A fitted model's guesses for known or invented materials (not simulated directly).

Na7Al14Cu2As2Au3 (#81), (100) facet
functional: an ML model of the study of adsorption in HSE06 (starting from r2SCAN+rVV10's structures)
energy of sulfur adsorption with the Heyd–Scuseria–Ernzerhof (HSE06) functional: -1.85 eV

Sb2Au7 (P-31m), (0001) surface
functional: ML-BEEF-vdW, on RPBE's structures
ΔE_ads of H* (DFT, BEEF-vdW): 0.38 eV

La3Mg2Mo6In4C6 (P-3c1), (0001) surface
functional: ML-RPBE
Ead of S using RPBE: -1.05 eV

Pt6Ga2B (#225), (100) facet
functional: an ML model of the study of adsorption in HSE06 (starting from r2SCAN's structures)
energy of sulfur adsorption with the Heyd–Scuseria–Ernzerhof (HSE06) functional: -1.26 eV

Sn2Ge2Te3 (#166), (11-20) facet
functional: ML-DFT-r2SCAN
r²SCAN adsorption energy of F: -0.55 eV

Mg2MnV2O8 (#15), (010) facet
functional: ML-DFT-r2SCAN
energy of adsorption of OOH (r²SCAN meta-GGA): 3.44 eV

Dy3Y2Ge19O18 (#166), (01-18) facet
functional: an ML model of the study of adsorption in HSE06 (starting from r2SCAN's structures)
energy of nitrogen adsorption with the Heyd–Scuseria–Ernzerhof (HSE06) functional: 0.20 eV

CoNiGe4 (#123), (101) facet
functional: ML-RPBE
Ead of H using RPBE: 0.11 eV

CaPd2Sn (#225), (111) facet
functional: an ML model of the study of adsorption in HSE06+D4 (starting from r2SCAN's structures)
HSE06-D4 adsorption energy of OH: -1.33 eV

Ni5CdCo (#123), (001) facet
functional: ML-RPBE
RPBE Ead(CO): -1.22 eV

Nb2TaB2 (#127), (201) facet
functional: an ML model of the study of adsorption in HSE06 (starting from r2SCAN's structures)
energy of nitrogen adsorption with the Heyd–Scuseria–Ernzerhof (HSE06) functional: -1.95 eV

KLi2As (#59), (001) facet
functional: ML-DFT-r2SCAN
energy of adsorption of H2O (r²SCAN meta-GGA): -0.59 eV